Surrogate-model predictions

crystal  space group  system  method  remark  result
rock-salt TiC  -  vacancy-mediated F_C (V_C partner)  surrogate r2SCAN  -  migration barrier 3.42 eV
MgO  Fm-3m  H_i-H_i pair  ML-predicted HSE06  -  binding energy (positive if they attract) (H_i(+1) + H_i(+1) → H_i–H_i(+2)) -0.08 eV
wurtzite GaN  -  K_i defect next to Cd at a site normally held by Ga  ML-HSE06  shallow levels aren't counted  E(+1/0) − E_VBM 0.05 eV
zinc-blende CdTe  F-43m  substitutional Ag on the Cd sublattice paired with P on the Te site  ML-estimated HSE06  -  binding energy (positive if they attract) (Ag_Cd(0) + P_Te(-1) → Ag_Cd–P_Te(-1)) 0.11 eV
α-Al2O3  -  In_Al-Mn_Al pair  surrogate HSE06  -  binding energy of the -1 complex 0.07 eV
4H-SiC  P63mc  Ga replacing a Si atom paired with In replacing a C atom  ML-HSE06  -  binding energy (positive if they attract) (between neutral defects) 1.71 eV
monoclinic ZrO2  -  Al at a site normally held by Zr next to K at an interstitial site  ML-predicted HSE06  -  binding energy evaluated at mid-gap 0.97 eV
diamond-cubic Ge  -  Na replacing a Ge atom paired with Pt on the Ge site  ML-predicted HSE06  -  binding energy for Na_Ge(-1) + Pt_Ge(0) → Na_Ge–Pt_Ge(-1) 1.68 eV
polar orthorhombic HfO2  Pca21  nearest-neighbour pair of the Ni-on-Hf substitution and substitutional Al on the Hf site  ML-estimated HSE06  shallow levels aren't counted  -3/-4 level, VBM-referenced 5.15 eV
SiO2  P3221  interstitial F atom carrying total charge +1, α-quartz  surrogate r2SCAN  -  migration energy 1.1 eV
cubic diamond (C)  -  Y on C's site next to interstitial C  estimated HSE06  -  energy lowering upon pairing, Y_C(0) + C_i(0) → Y_C–C_i(0) 3.99 eV
fluorite CeO2  -  O vacancy and an interstitial Cu atom on neighbouring sites  ML-estimated HSE06  -  defect-pair binding energy for v_O(0) + Cu_i(+1) → v_O–Cu_i(+1) 1.26 eV
hafnon, HfSiO4  -  Cu_Si-Ti_Hf complex  surrogate HSE06  shallow levels aren't counted  (+1/0) level measured from the valence band maximum 0.46 eV
zircon, ZrSiO4  -  W_Zr substitutional defect with the Ta-on-Si substitution as its nearest neighbour  ML-HSE06  shallow levels aren't counted  +3/+2 thermodynamic level (from VBM) 2.67 eV
silicon  -  N_i interstitial beside Au at a Si site  surrogate HSE06  -  defect-pair binding energy for Au_Si(0) + N_i(+1) → Au_Si–N_i(+1) 1.1 eV
bixbyite Y2O3  -  diffusing Ti interstitials carrying total charge +3  ML-estimated HSE06  -  migration energy 1.98 eV